According to ML-r²SCAN, Ca2InSbO6 in Fm-3m (absolute temperature 300 K) has a κL of 3.08 W/m-K.
At the ML-r²SCAN+rVV10 level, Rb2ZrSeS4 in P2/m (absolute temperature 300 K) shows a κL of 1.57 W/m-K.
At the ML-r²SCAN+rVV10 level, CaSc2S4 in Cmcm (absolute temperature 300 K) shows a κL of 3.9 W/m-K.
At the ML-r²SCAN+rVV10 level, Ba2SnTe5 in Cm (absolute temperature 300 K) shows a κL of 0.42 W/m-K.
At the ML-r²SCAN level, CsLuMo2O8 in P-3m1 (absolute temperature 300 K) shows a κL of 1.02 W/m-K.
According to ML-r²SCAN+U, NiCoF4 in Cmmm (absolute temperature 300 K) has a κL of 13.7 W/m-K.
At the ML-r²SCAN level, Ta2Ge5N2O12 in I4cm (absolute temperature 300 K) shows a κL of 4.6 W/m-K.
According to ML-r²SCAN+U, Na5NiO4 in Pmn21 (absolute temperature 300 K) has a κL of 2.34 W/m-K.
At the ML-r²SCAN+U level, BaVSi2O6 in C2/c (at 300 K) shows a κL of 5.0 W/m-K.
According to ML-r²SCAN+rVV10, Fr8Cs3RbPa4Se16 in P-1 (at 300 K) has a κL of 0.37 W/m-K.
According to ML-r²SCAN, Cs2Te2O7 in Imma (absolute temperature 300 K) has a κL of 2.22 W/m-K.
At the ML-r²SCAN+rVV10 level, MoB2O6 in C2/c (at 300 K) shows a κL of 5.5 W/m-K.
According to ML-r²SCAN+rVV10, RbKMg2Sb2 in P-3m1 (at 300 K) has a κL of 2.26 W/m-K.
At the ML-r²SCAN level, CaSeIrO5 in Pbca (at 300 K) shows a κL of 3.02 W/m-K.
At the ML-r²SCAN level, KScP4O12 in C2/m (absolute temperature 300 K) shows a κL of 1.12 W/m-K.
At the ML-r²SCAN level, platinum(IV) sulfide (PtS2) in Fd-3m (absolute temperature 300 K) shows a κL of 40 W/m-K.
According to ML-r²SCAN, TlGeSbO6 in P42nm (absolute temperature 300 K) has a κL of 10.8 W/m-K.
At the ML-r²SCAN+rVV10 level, SiAs2P2Se in Pna21 (absolute temperature 300 K) shows a κL of 7.0 W/m-K.
At the ML-r²SCAN+rVV10 level, Cs3Lu2Cl9 in R-3c (absolute temperature 300 K) shows a κL of 0.50 W/m-K.
According to ML-r²SCAN, Ba4SrF10 in I4/m (absolute temperature 300 K) has a κL of 4.4 W/m-K.
At the ML-r²SCAN+rVV10 level, HgZnTe2 in Cm (absolute temperature 300 K) shows a κL of 0.98 W/m-K.
According to ML-r²SCAN+U, NaFe4CoW2O14 in Pmmn (absolute temperature 300 K) has a κL of 4.5 W/m-K.
At the ML-r²SCAN+rVV10 level, CaIn2P2 in R-3m (absolute temperature 300 K) shows a κL of 7.6 W/m-K.
According to ML-r²SCAN, YZnInS4 in Imma (at 300 K) has a κL of 4.0 W/m-K.